YbNi4As2 [P42/mnm]
functional: ML-r²SCAN
daylight through a 10 nm film: 33 %